Formula; Symmetry; Functional; Result
Mn2Ni5; Pm-3n; ML-r2SCAN meta-GGA; lowest energy among non-FM spin configurations, referenced to FM 74 meV per magnetic atom
Sb3TeBr4Cl3; C2221; ML-r2SCAN+rVV10; energy separation to the next conduction band 0.16 eV